Formula	Symmetry	System	Functional	Remark	Result
orthorhombic BiInTe (100)	Pnma, #62	from the bulk band edges	ML-r²SCAN+rVV10	-	E_vac − E_VBM 5.29 eV
Rb2Nb3PdSe3F11	R-3m	-	ML-r²SCAN+rVV10	-	predicted energy gap 0.87 eV
HfSi on a GaN(10-10) substrate	-	-	ML-r²SCAN	-	areal energy density of the interface 0.95 J/m²
Li(110)/C-ended tungsten carbide-structured MoC(0001)	-	-	ML-r²SCAN+rVV10	this method failed a lab check	work of separation 4.07 J/m²